Estimates, from a fitted model

# ML-estimated ΔH_f [eV atom⁻¹]; ML-estimated bulk modulus B [GPa]
FeCu2Ge: -0.01, 141
Pnma RbIF2: -1.95, 16.9
AlCd2NF4: -2.30, 85
V0.9608Sc0.0392O1.9804: -2.53, 182
cesium tetrafluorobromate (CsBrF4) (I4/mcm): -1.70, 12.8
In2Mg: -0.13, 42.9
In4O11: -1.10, 117
Gd2AsI6Cl3: -1.33, 16.4